## ML GaTe supported on CoSi2(111)
ML-r2SCAN+rVV10 with HSE06 band edges results
remark: this method failed a lab check
Schottky barrier height for electrons: 1.27 eV